ML estimates for real and hypothetical materials (not simulated directly)

Formula & Space group & System & Functional & Monoisotopic lattice thermal conductivity [W m⁻¹ K⁻¹] \\
\hline
MgSr3Sb2O9 & P6_3/mmc & at T = 300 K & ML-r2SCAN & 1.68 \\
CrTlGeSeS3 & P-1 & at T = 300 K & ML-r2SCAN+rVV10 & 1.27 \\